Estimated by a model fitted to DFT

When NbIr3(110) (Pm-3m) on Hf5Te4(100) (I4/m) is calculated with ML-predicted r2SCAN+rVV10, the ideal work of separation (W_sep) is 3.9 J/m2.

When R-3m SrSn2As2(0001) on Fd-3m LuIr2(100) is calculated with ML-predicted r2SCAN+rVV10, the ideal work of separation (W_sep) is 2 J/m2.

We ran ML-predicted r2SCAN+rVV10 on ZrRu(100) (Pm-3m) on Na2O(110) (Fm-3m) (remark: this method failed a lab check: work of separation) and found that its ideal work of separation (W_sep) is 2 J/m2.

When I-43d Cu15Si4(110) on Pm-3m YbPd(110) is calculated with ML-predicted r2SCAN+rVV10, the ideal work of separation (W_sep) is 2.9 J/m2.

We ran ML-predicted r2SCAN+rVV10 on TaMoN(001) (P4/nmm) on CdTe(100) (F-43m) (remark: this method failed a lab check: work of separation) and found that its ideal work of separation (W_sep) is 0.7 J/m2.

We ran ML-predicted r2SCAN+rVV10 on Fm-3m Au(111) on Pm-3m ScPd3(111) and found that its ideal work of separation (W_sep) is 3 J/m2.

When HgPo(100) (Fm-3m) on WC(10-10) (P-6m2) is calculated with ML-predicted r2SCAN+rVV10, the ideal work of separation (W_sep) is 1.4 J/m2.

We ran ML-predicted r2SCAN+rVV10 on MgH2(110) (P4_2/mnm) on RuSb2(010) (Pnnm) and found that its ideal work of separation (W_sep) is 0.7 J/m2.

When I4/m Nb5Se4(110) on P63/mmc PdTe(10-10) is calculated with ML-predicted r2SCAN+rVV10, the ideal work of separation (W_sep) is 0.8 J/m2.

When Cmc21 WP2(010) on Ima2 Sr2In2O5(100) is calculated with ML-predicted r2SCAN+rVV10 (remark: this method failed a lab check: work of separation), the ideal work of separation (W_sep) is 1.7 J/m2.

We ran ML-predicted r2SCAN+rVV10 on Sr3P4(100) (Fdd2) on SnSe(010) (Cmcm) and found that its ideal work of separation (W_sep) is 0.7 J/m2.

We ran ML-predicted r2SCAN+rVV10 on Li3N(11-20) (P6/mmm) on TlAsS2(001) (P2_1/c) and found that its ideal work of separation (W_sep) is 1.3 J/m2.

We ran ML-predicted r2SCAN+rVV10 on PbSe(100) (Fm-3m) on LaCuO2(11-20) (R-3m) and found that its ideal work of separation (W_sep) is 0.6 J/m2.

We ran ML-predicted r2SCAN+rVV10 on Nb3S4(10-10) (P6_3/m) on SrF2(111) (Fm-3m) (remark: this method failed a lab check: work of separation) and found that its ideal work of separation (W_sep) is 0.8 J/m2.

When SrMg(100) (Pm-3m) on ThRh3(111) (Pm-3m) is calculated with ML-predicted r2SCAN+rVV10, the ideal work of separation (W_sep) is 2.6 J/m2.

When Pm-3m YPt3(110) on Pm-3n Mo3Si(110) is calculated with ML-predicted r2SCAN+rVV10, the ideal work of separation (W_sep) is 5.5 J/m2.